Estimated by a model fitted to DFT

Q: What does ML-estimated r2SCAN+rVV10 give for marcasite-type CuSe2 (010) covered by cubic V3Sn (100)?
A: The work of separation is 2.89 J/m².

Task: estimate the ML-estimated r2SCAN+rVV10 result for cubic Ge (111) covered by CaFe2O4-type SrY2O4 (001).
Answer: work of separation 1.37 J/m²

Q: What does ML-estimated r2SCAN+rVV10 give for P6/mmm YbSi2(11-21) on P212121 Ag2SiO3(001) (remark: this method failed a lab check: work of separation)?
A: The work of separation is 2.55 J/m².

Q: What does ML-estimated r2SCAN+rVV10 give for I4/mmm In(101) on P63/mmc Ta2GaC(0001)?
A: The work of separation is 3.21 J/m².

Task: estimate the ML-estimated r2SCAN+rVV10 result for P6/mmm ScB2(11-20) on Im-3m Mo(111).
Answer: work of separation 4.16 J/m²

Task: estimate the ML-estimated r2SCAN+rVV10 result for β-MoTe2 (001) covered by fcc Cu (100).
Answer: work of separation 1.25 J/m²

Q: What does ML-estimated r2SCAN+rVV10 give for α2-Ti3Al (10-10) covered by orthorhombic BaPd (010)?
A: The work of separation is 1.88 J/m².

Q: What does ML-estimated r2SCAN+rVV10 give for rhombohedral RbLaO2 (0001) covered by hexagonal MoC (10-10) (remark: this method failed a lab check: work of separation)?
A: The work of separation is 0.61 J/m².

Task: estimate the ML-estimated r2SCAN+rVV10 result for Pm-3m ZrIr3(111) on Fm-3m Ir(111).
Answer: work of separation 5.81 J/m²

Q: What does ML-estimated r2SCAN+rVV10 give for cubic SrTe (100) covered by fcc Cu (100) (remark: this method failed a lab check: work of separation)?
A: The work of separation is 1 J/m².

Task: estimate the ML-estimated r2SCAN+rVV10 result for rhombohedral La4Ti3O12 (0001) covered by tetragonal FePd (101) (remark: this method failed a lab check: work of separation).
Answer: work of separation 1.02 J/m²

Task: estimate the ML-estimated r2SCAN+rVV10 result for cubic MgPd (100) covered by orthorhombic W2C (111).
Answer: work of separation 3.79 J/m²